Q: What does ML-r2SCAN+rVV10 give for ThMg2Bi4IrAu4 [C2/m]?
A: The imaginary part of the interband dielectric function at 0.75 eV is 39.5.